Estimates for ideal, clean interfaces

1. R3̄m CaGa₂As₂(101̄4)/R3̄m KNdTe₂(0001): surrogate r²SCAN+rVV10 work of separation 0.4 J/m^2
2. Fm3̄m HfN(100)/Pm3̄m YPd₃(110): surrogate r²SCAN+rVV10 work of separation 2.8 J/m^2